ML-DFT (r2SCAN) gives Ti₈VSb₂ in I4mm a predicted bandgap energy of 0.00 eV. ML-DFT (r2SCAN) predicts that Zr₄CdAs in P4/mcc has a predicted bandgap energy of 0.00 eV.